ZnRh₄Ni₅ in C2/m, monoclinic by ML-r2SCAN meta-GGA -> product of electrical resistivity ρ and carrier mean free path λ 10.0 ×10⁻¹⁶ Ω m²
PdN2Fe5 in I4/mmm by ML-r2SCAN meta-GGA -> product of electrical resistivity ρ and carrier mean free path λ 18.1 ×10⁻¹⁶ Ω m²